Surrogate-model predictions

{"compound": "CuAlS₂(110) on top of tetragonal HfO₂(001)", "method": "surrogate r2SCAN+rVV10", "ideal work of separation (W_sep) [J/m^2]": 1.27}
{"compound": "CoSn₂(110) on top of CoPt(001)", "method": "surrogate r2SCAN+rVV10", "ideal work of separation (W_sep) [J/m^2]": 3.18}
{"compound": "Pt₂Si₃(0001) on top of Ir(110)", "method": "surrogate r2SCAN+rVV10", "ideal work of separation (W_sep) [J/m^2]": 4.62}
{"compound": "Pnma Ni2Si(101) on P-3m1 SrZn2P2(0001)", "method": "surrogate r2SCAN+rVV10", "remark": "this method failed a lab check: work of separation", "ideal work of separation (W_sep) [J/m^2]": 1.77}
{"compound": "Pm-3n Mo3Ga(100) on C2/m Nb2Se(001)", "method": "surrogate r2SCAN+rVV10", "ideal work of separation (W_sep) [J/m^2]": 2.25}
{"compound": "TiRu(111) on top of Hf(0001)", "method": "surrogate r2SCAN+rVV10", "ideal work of separation (W_sep) [J/m^2]": 4.85}
{"compound": "Ti₃Al(0001) on top of monoclinic HfZrO₄(102) [ferroelectric hafnia (210)]", "method": "surrogate r2SCAN+rVV10", "remark": "this method failed a lab check: work of separation", "ideal work of separation (W_sep) [J/m^2]": 2.21}
{"compound": "Rh₂O₃(010) on top of LiCl(100)", "method": "surrogate r2SCAN+rVV10", "ideal work of separation (W_sep) [J/m^2]": 0.78}